* Ca₆TaAg₃Ge₁₈ [#3]: ML-r2SCAN elastic shear modulus 31 GPa